compound & symmetry & theory & total (electronic + ionic) dielectric constant \\
\hline
PbBi$_{2}$Se$_{2}$S$_{2}$ & R-3m & ML-r2SCANh & 77 \\